Estimated by a model fitted to DFT

## Fd-3m NdPt2(111)/Fddd RuGa2(001) interface
ML-estimated r2SCAN+rVV10 results
remark: this method failed a lab check: work of separation
work of separation: 3.16 J/m²

## Cu(111) bonded to Al-terminated Ti2AlN(0001)
ML-estimated r2SCAN+rVV10 results
remark: this method has passed no lab check, and failed one on pairs that react
work of separation: 3.3 J/m²

## I4/m Hf5Te4(100)/I-42d ZnSiAs2(110) interface
ML-estimated r2SCAN+rVV10 results
remark: this method failed a lab check: work of separation
work of separation: 0.9 J/m²

## P63/mmc YCuO2(11-20) on Fm-3m MgO(100)
ML-estimated r2SCAN+rVV10 results
work of separation: 1.07 J/m²

## C2/m TaAs2(10-1)/Pm-3n Cr3Si(100) interface
ML-estimated r2SCAN+rVV10 results
work of separation: 2.62 J/m²

## Pbcn W2C(010)/P6/mmm TaB2(0001) interface
ML-estimated r2SCAN+rVV10 results
work of separation: 5.57 J/m²

## Fm-3m PbTe(100)/Fm-3m CrN(100) interface
ML-estimated r2SCAN+rVV10 results
work of separation: 0.75 J/m²

## P42/mnm MoO2(100)/Pm-3m FeCo(110) interface
ML-estimated r2SCAN+rVV10 results
work of separation: 2.24 J/m²

## R-3m MoB2(10-14)/P-3m1 Hf2N2S(0001) interface
ML-estimated r2SCAN+rVV10 results
remark: this method failed a lab check: work of separation
work of separation: 2 J/m²

## C2/m Ni3Sn4(001) on Fddd TiSi2(001)
ML-estimated r2SCAN+rVV10 results
work of separation: 2.55 J/m²

## Fm-3m Au(100)/P63/mmc Ti2AlC(0001) interface
ML-estimated r2SCAN+rVV10 results
work of separation: 4.34 J/m²

## P-6m2 MoP(10-10)/I4/mcm Ba3SiO5(001) interface
ML-estimated r2SCAN+rVV10 results
remark: this method failed a lab check: work of separation
work of separation: 1.46 J/m²

## R-3c LaCuO3(11-20)/Ibam Ti6Ge5(010) interface
ML-estimated r2SCAN+rVV10 results
work of separation: 5.06 J/m²

## P63/mmc Co(0001) on Pa-3 PdSb2(111)
ML-estimated r2SCAN+rVV10 results
work of separation: 2.47 J/m²

## Pmmn RuB2(001) on I41/a BaMoO4(101)
ML-estimated r2SCAN+rVV10 results
remark: this method failed a lab check: work of separation
work of separation: 1.25 J/m²

## Fm-3m GeTe(100)/P63/mmc BaAgP(10-10) interface
ML-estimated r2SCAN+rVV10 results
work of separation: 0.72 J/m²

## P63/mmc BaNiO3(11-20)/R-3m BaTiF6(11-20) interface
ML-estimated r2SCAN+rVV10 results
work of separation: 0.7 J/m²

## Fm-3m K2SnCl6(110)/Fm-3m Rb2TeCl6(110) interface
ML-estimated r2SCAN+rVV10 results
work of separation: 0.34 J/m²

## Fd-3m SrPd2(100)/Fm-3m Pt(111) interface
ML-estimated r2SCAN+rVV10 results
work of separation: 2.99 J/m²

## Cmcm BaZnOS(011) on R-3 ZnSnF6(01-12)
ML-estimated r2SCAN+rVV10 results
work of separation: 0.47 J/m²

## P-3m1 Ta2C(0001)/I-42d AgAlTe2(103) interface
ML-estimated r2SCAN+rVV10 results
remark: this method failed a lab check: work of separation
work of separation: 2.44 J/m²

## Fm-3m CaS(100)/P4/nmm LaOCl(001) interface
ML-estimated r2SCAN+rVV10 results
work of separation: 0.75 J/m²

## Ta(110) bonded to Ga-terminated Ti2GaC(0001)
ML-estimated r2SCAN+rVV10 results
remark: this method has passed no lab check, and failed one on pairs that react
work of separation: 4.26 J/m²

## Al3Sc(111) bonded to B-terminated TiB2(0001)
ML-estimated r2SCAN+rVV10 results
remark: this method has passed no lab check, and failed one on pairs that react
work of separation: 3.86 J/m²